Learned estimates of DFT results for possibly hypothetical materials

[ML-G0W0 with spin-orbit coupling] orthorhombic Zr3SnO8 [Immm]: predicted band gap = 4.96 eV
[ML-HSE06] cubic AuZr2S4 [Fd-3m]: predicted band gap = 0.00 eV
[ML-HSE06] rhombohedral RbSnSe2S [R3]: predicted band gap = 1.78 eV
[ML-HSE06] Mg7Pt(O2)8 [R-3]: predicted band gap = 4.02 eV
[ML-HSE06] tetragonal KSn4F10 [I4/m]: predicted band gap = 0.54 eV
[ML-HSE06] SrAgSi2O8 [P-1]: predicted band gap = 1.89 eV
[ML-G0W0 with spin-orbit coupling] monoclinic Zn3Al2S6 [C2]: predicted band gap = 4.44 eV
[ML-HSE06] hexagonal Rb6MoP4 [P63mc]: predicted band gap = 1.18 eV